Estimates, from a fitted model

We note that La2Sr3Se3O12 has an ML-estimated highest phonon frequency of 23.5 THz.